Estimates for ideal, clean interfaces

Q: What does ML-r2SCAN+rVV10 give for a hafnium digermanide (010) (Cmcm)/BaPd(111) (Cmcm) stack?
A: The work of separation is 1.9 J/m².

Task: estimate the ML-r2SCAN+rVV10 result for a strontium disulfide (001) (I4/mcm)/praseodymium oxychloride (001) (P4/nmm) stack.
Answer: work of separation 0.4 J/m²

Task: estimate the ML-r2SCAN+rVV10 result for a Ti9Se2(100) (Pbam)/niobium digermanide (10-10) (P6_222) stack.
Answer: work of separation 3.9 J/m²

Task: estimate the ML-r2SCAN+rVV10 result for an aluminum(100) (Fm-3m)/ScAl3C3(0001) (P6_3/mmc) stack (remark: this method failed a lab check: work of separation).
Answer: work of separation 1.4 J/m²

Q: What does ML-r2SCAN+rVV10 give for a ruthenium diantimonide (010) (Pnnm)/dysprosium oxytelluride (101) (I4/mmm) stack?
A: The work of separation is 0.6 J/m².

Q: What does ML-r2SCAN+rVV10 give for a zirconium(10-10) (P6_3/mmc)/AlGaN2(100) (Pmc2_1) [wurtzite (11-20)] stack (remark: this method failed a lab check: work of separation)?
A: The work of separation is 3.1 J/m².

Task: estimate the ML-r2SCAN+rVV10 result for P212121 BaGeO3(001) on P63mc CdBr2(0001).
Answer: work of separation 0.3 J/m²

Q: What does ML-r2SCAN+rVV10 give for lead(001) on lithium chloride (110) (remark: this method failed a lab check: a work of adhesion's change between two substrates)?
A: The work of separation is 0.3 J/m².

Q: What does ML-r2SCAN+rVV10 give for a gadolinium antimonide (100) (Fm-3m)/barium stannate (110) (Pm-3m) stack (remark: this method failed a lab check: work of separation)?
A: The work of separation is 1.7 J/m².

Q: What does ML-r2SCAN+rVV10 give for a copper monotelluride (001) (Pmmn)/aluminum nitride (10-10) (P6_3mc) stack (remark: this method failed a lab check: work of separation)?
A: The work of separation is 0.4 J/m².

Q: What does ML-r2SCAN+rVV10 give for a Nb3Si(100) (P4_2/n)/YNi2(100) (Fd-3m) stack?
A: The work of separation is 3.8 J/m².

Task: estimate the ML-r2SCAN+rVV10 result for a Pd4Se(100) (P-42_1c)/Ti2AlN(0001) (P6_3/mmc) stack.
Answer: work of separation 5.4 J/m²

Task: estimate the ML-r2SCAN+rVV10 result for Pnma Ba3GeO(010) on Fm-3m RbCl(100).
Answer: work of separation 0.4 J/m²

Q: What does ML-r2SCAN+rVV10 give for a Na2PtO2(001) (Immm)/ruthenium monosilicide (100) (P2_13) stack?
A: The work of separation is 1.1 J/m².

Q: What does ML-r2SCAN+rVV10 give for Fddd TiSi2(010) on P4/mbm Hf3Si2(100)?
A: The work of separation is 3.7 J/m².

Task: estimate the ML-r2SCAN+rVV10 result for I4/mmm Gd2BiO2(001) on Fm-3m CsF(100) (remark: this method failed a lab check: work of separation).
Answer: work of separation 0.7 J/m²